Surrogate-model predictions

ML-HSE06 predicts that Sn on Mg's site next to a vacancy of Mg in MgO (Fm-3m) (remark: shallow levels aren't counted) has a (2+/+) charge transition level below the CBM of 6.49 eV.

ML-estimated HSE06 predicts that N on Si's site next to interstitial H in 3C-SiC (F-43m) has an E$_{b}$ for (N$_\text{Si}$–H$_\text{i}$) (q = +2) from N$_\text{Si}$ (q = +1) + H$_\text{i}$ (q = +1) (> 0 is attractive) of 0.79 eV.

estimated r²SCAN gives the W–vacancy pair moving on the Zn sublattice in zinc-blende ZnTe (F$\bar{4}$3m, No. 216) (doubly negative) a migration barrier of 1.63 eV.

ML-r²SCAN predicts that Cr migration by the interstitial mechanism in BN (P63/mmc) (hexagonal, charge +2) has a migration barrier of 0.45 eV.

estimated HSE06 gives Bi on Si's site next to interstitial Mn in diamond cubic Si (Fd-3m) (remark: shallow levels aren't counted) a (2+/+) charge transition level above the VBM of 0.63 eV.

ML-HSE06 predicts that a pair made of Cr in an interstitial position and a Sn substitutional on Hf in monoclinic HfO$_{2}$ has an E$_{b}$ for (Sn$_\text{Hf}$–Cr$_\text{i}$) (q = -2) from Sn$_\text{Hf}$ (q = -2) + Cr$_\text{i}$ (q = 0) (> 0 is attractive) of 0.54 eV.

ML-r²SCAN gives the Ag–vacancy pair moving on the Si sublattice in fluorite-type CoSi$_{2}$ (Fm$\bar{3}$m, No. 225) a migration barrier of 1.81 eV.

ML-predicted HSE06 gives a pair made of Mn in an interstitial position and a Mg substitutional on Zr in monoclinic ZrO$_{2}$ (P2$_{1}$/c, No. 14) an E$_{b}$ for Fermi level at the host's own trapped hole's level (> 0 is attractive) of -0.03 eV.

ML-HSE06 predicts that a pair made of a Mg substitutional on Ga and an In substitutional on Ga in zinc-blende GaP (F$\bar{4}$3m, No. 216) has an E$_{b}$ for Fermi energy at mid-gap (> 0 is attractive) of 0 eV.

ML-predicted HSE06 gives a pair made of Be in an interstitial position and a W substitutional on Hf in HfZrO$_{4}$ (Pc, No. 7) (ordered alloy) an E$_{b}$ for (W$_\text{Hf}$–Be$_\text{i}$) (q = -4) from W$_\text{Hf}$ (q = -3) + Be$_\text{i}$ (q = -1) (> 0 is attractive) of 1.43 eV.

ML-HSE06 predicts that a pair made of a C substitutional on Si and an As substitutional on N in beta-Si$_{3}$N$_{4}$ (remark: shallow levels aren't counted) has a (+/0) charge transition level above the VBM of 1.27 eV.

ML-HSE06 gives a pair made of H in an interstitial position and a Sc substitutional on Y in cubic Y$_{2}$O$_{3}$ (remark: shallow levels aren't counted) a (2+/+) charge transition level above the VBM of 0.31 eV.

estimated HSE06 predicts that a pair made of an O substitutional on S and a Na substitutional on Mo in 2H-MoS$_{2}$ (P6$_{3}$/mmc, No. 194) (remark: shallow levels aren't counted) has a (0/−) charge transition level above the VBM of 0.06 eV.

ML-HSE06 predicts that a pair made of a Sc substitutional on Hf and a Ge substitutional on Si in hafnon (HfSiO$_{4}$) (remark: shallow levels aren't counted) has a (−/3−) charge transition level above the VBM of 6.19 eV.

estimated HSE06 gives a pair made of Mn in an interstitial position and an Al substitutional on Sn in rutile SnO$_{2}$ (remark: shallow levels aren't counted) a (2+/+) charge transition level above the VBM of 1.81 eV.

ML-predicted HSE06 gives a pair made of a Sb substitutional on Ga and a N substitutional on As in cubic GaAs an E$_{b}$ for neutral pair from neutral constituents (> 0 is attractive) of 0.74 eV.

surrogate HSE06 gives Ga on P's site next to interstitial Ni in zinc-blende InP (F-43m) (remark: shallow levels aren't counted) a (0/−) charge transition level above the VBM of 1.01 eV.

ML-HSE06 predicts that a vacancy of Ga next to interstitial Na in InGaZnO4 (P2/m) (an ordered alloy) has an E$_{b}$ for Fermi energy at mid-gap (> 0 is attractive) of 2.02 eV.

ML-estimated HSE06 predicts that a pair made of Mn in an interstitial position and Li in an interstitial position in wurtzite GaN has an E$_{b}$ for Fermi energy at the valence band edge (> 0 is attractive) of -1.13 eV.

ML-predicted HSE06 gives a pair made of N in an interstitial position and a Sn substitutional on Al in corundum (Al$_{2}$O$_{3}$) an E$_{b}$ for (Sn$_\text{Al}$–N$_\text{i}$) (q = 0) from Sn$_\text{Al}$ (q = +1) + N$_\text{i}$ (q = -1) (> 0 is attractive) of 0.92 eV.

ML-predicted HSE06 predicts that Li on Ga's site next to Mo on Ga's site in beta-Ga2O3 (C2/m) (remark: shallow levels aren't counted) has a (−/2−) charge transition level above the VBM of 4.08 eV.

ML-predicted HSE06 predicts that a pair made of F in an interstitial position and Be in an interstitial position in 2H-WSe$_{2}$ (P6$_{3}$/mmc, No. 194) has an E$_{b}$ for neutral pair from neutral constituents (> 0 is attractive) of 1.82 eV.

ML-r²SCAN gives Hf migration by the interstitial mechanism in Cu2O (Pn-3m) (cuprite, charge +1) a migration barrier of 0.81 eV.

ML-predicted HSE06 gives a pair made of H in an interstitial position and a Cd substitutional on Al in zinc-blende AlAs (F$\bar{4}$3m, No. 216) an E$_{b}$ for (Cd$_\text{Al}$–H$_\text{i}$) (q = -2) from Cd$_\text{Al}$ (q = -1) + H$_\text{i}$ (q = -1) (> 0 is attractive) of -0.41 eV.

surrogate r²SCAN gives B diffusing interstitially in α-quartz GeO$_{2}$ (P3$_{1}$21, No. 152) (singly positive) a migration barrier of 1.57 eV.

ML-estimated HSE06 predicts that a pair made of vanadium in an interstitial position and a Sc substitutional on Ti in anatase TiO$_{2}$ (I4$_{1}$/amd, No. 141) (remark: shallow levels aren't counted) has a (+/0) charge transition level above the VBM of 3.23 eV.

estimated HSE06 gives vanadium diffusing interstitially in diamond-cubic Ge (Fd$\bar{3}$m, No. 227) (net charge 0) a migration barrier of 0.87 eV.

ML-predicted HSE06 gives a pair made of a Sb substitutional on In and a Nb substitutional on In in c-In$_{2}$O$_{3}$ (remark: shallow levels aren't counted) a (4+/3+) charge transition level above the VBM of 2.31 eV.

surrogate HSE06 predicts that a pair made of a Ti substitutional on Ca and a Ta substitutional on Ca in fluorite CaF$_{2}$ has an E$_{b}$ for (Ta$_\text{Ca}$–Ti$_\text{Ca}$) (q = +1) from Ta$_\text{Ca}$ (q = +1) + Ti$_\text{Ca}$ (q = 0) (> 0 is attractive) of 0.58 eV.

ML-predicted HSE06 gives Si on Al's site next to interstitial C in wurtzite AlN (P63mc) (remark: shallow levels aren't counted) a (3+/2+) charge transition level above the VBM of 1 eV.

ML-r²SCAN predicts that As diffusing interstitially in zircon-type ZrSiO$_{4}$ (I4$_{1}$/amd, No. 141) (singly negative) has a migration barrier of 0.65 eV.

surrogate HSE06 gives a pair made of Fe in an interstitial position and a Re substitutional on Cd in zinc-blende CdTe (F$\bar{4}$3m, No. 216) (remark: shallow levels aren't counted) a (2+/+) charge transition level above the VBM of 0.58 eV.